Estimates, from a fitted model

# ML-estimated Debye characteristic temperature [kelvin]
Pr2MgSi2 (P4/mbm), 350
CaNbNi₂, 270
LaFePO₀.₉F₀.₁, 360
Be₂In₀.₀₅Ge₀.₉₅O₄, 720
FeSbZr, 330
Ba₃CuNi₂O₁₂W₂ (P1, no. 1), 350
As₆Cd₉Sb₄Si₃, 200
Sc3NiGe3, 420
platinum monobromide (PtBr), 130
AlPd₂S (Fm-3m, no. 225), 210
Ba₂CoGa₈, 280
Eu₂PbS₄, 220
Yb₀.₉₈Sr₀.₀₂AgGe, 220
CeP₅, 330
Mg₃O₂P₂Sr₂, 430
Er₆I₆La, 160
CePt₃, 230
Nb19.7S0.7Ru5.7Ge3.9, 390
CaPbPt₂, 180
PRuSc, 440
CuHg₂InSe₄, 180
SFRO (Sr₂FeReO₆), 400
MnNbZr, 310
SSi₄ (I4/mmm, no. 139), 440